Calculated results with some random noise added

Formula & Symmetry & System & Theory & Remark & Result \\
\hline
diamond cubic Si & Fd-3m & interstitial H next to Pd substituting for Si & approximate HSE06 & - & stabilization energy of the pair in Pd_Si(0) + H_i(-1) → Pd_Si–H_i(-1) 1.67 eV \\
wurtzite GaN & P63mc & C_Ga-F_N complex & approximate HSE06 & - & +2/0 level relative to the VBM 3.41 eV \\
HfZrO4 & Pc & C_O substitution paired with Sr on the Hf site, an ordered alloy & approximate HSE06 & - & binding energy for E_F pinned at the conduction band's bottom -1.38 eV \\
crystalline InGaZnO4, with Ga and Zn ordered in rows & - & Zn on Ga's site next to a vacancy of In & approximate HSE06 & Zn_Ga–v_In(0) can rearrange into a lower defect; the host may rearrange around Zn_Ga–v_In(0); Zn_Ga–v_In can rearrange into a lower defect; the host may rearrange around v_In(0) & stabilization energy of the pair in Zn_Ga(0) + v_In(0) → Zn_Ga–v_In(0) 1.13 eV \\
SiC & - & W(i)^+1, 3C, unpaired electrons: 1 & approximate r2SCAN & - & rate-limiting migration barrier (in all three dimensions) 1.6 eV \\
diamond & - & complex of a vacancy left by a missing C atom and one Si atom in place of a host C atom at nearest-neighbour separation & approximate HSE06 & - & reaction energy gain for Si_C(0) + v_C(-2) → Si_C–v_C(-2) 8.42 eV \\
β-Ga2O3 & - & Ca on Ga's site next to N on O's site & approximate HSE06 & Ca_Ga–N_O(+1) has rearranged away from the named sites; the host may rearrange around Ca_Ga–N_O(+1) & binding energy (attraction positive) for Ca_Ga(-1) + N_O(+2) → Ca_Ga–N_O(+1) 1.45 eV \\
wurtzite AlN & - & Ge_Al substitution paired with a vacancy on the aluminum site & approximate HSE06 & v_Al can rearrange into a lower defect & reaction energy gain for Ge_Al(+1) + v_Al(0) → Ge_Al–v_Al(+1) 0.85 eV \\
α-quartz SiO2 & - & Hf on Si's site next to N on O's site & approximate HSE06 & Hf_Si–N_O(+3) may not be converged & binding energy (positive if they attract) (Hf_Si(0) + N_O(+1) + 2 h⁺ → Hf_Si–N_O(+3)) 1.48 eV \\
ferroelectric orthorhombic HfO2 & - & N_O-Sr_Hf pair & approximate HSE06 & - & +1/0 ionization level above the VBM 1.45 eV \\
bixbyite In2O3 & - & complex of substitutional Ga on the In sublattice and a H interstitial & approximate HSE06 & - & binding energy evaluated at mid-gap 0.22 eV \\
bromellite (BeO) & - & F at a site normally held by O paired with F substituting for O at nearest-neighbour distance & approximate HSE06 & F_O–F_O(-3) may not be converged; F_O–F_O(-4) may not be converged; the host may rearrange around F_O–F_O(-4) & ε(-3/-4) referenced to the valence band edge 8.98 eV \\